Compound; Space group; System; Functional; Remark; E(0/-1) - E_VBM [eV]
GaS5Sr2Y; Cmc2_1; Sr-on-Y antisite defect (SrY); ML-r²SCAN with HSE06 band edges; further charges may be stable; 0.58
hexagonal BMg3N3; -; Li incorporated on the Mg sublattice (LiMg); ML-DD-RSH-CAM; further charges may be stable; 1.73